These calculated values have been blurred a little, so none is exact

Calculations on substitutional S on the O sublattice beside a Cl_O substitution in zincite (ZnO) with approximate HSE06 yield a charge-neutral pair binding energy of -0.09 eV.
With approximate HSE06, we obtain for one C atom in place of a host O atom and a single Zr atom replacing Si side by side in α-quartz SiO2 a binding energy (positive if they attract) (C_O(0) + Zr_Si(0) → C_O–Zr_Si(0)) of -0.74 eV.
Calculations on the C-on-O substitution in the first coordination shell of Al at a site normally held by Ga in β-Ga2O3 with approximate HSE06 yield a complex binding energy, Al_Ga(0) + C_O(0) → Al_Ga–C_O(0) of -0.96 eV.
Calculations on W substituting for Hf paired with a V_Hf vacancy in HfZrO4 [Pc] (an ordered alloy) with approximate HSE06 (remark: W_Hf–v_Hf can rearrange into a lower defect; v_Hf can rearrange into a lower defect; a level of W_Hf–v_Hf may be missing) yield a binding energy of the complex formed via W_Hf(+2) + v_Hf(-4) → W_Hf–v_Hf(-2) of 1.93 eV.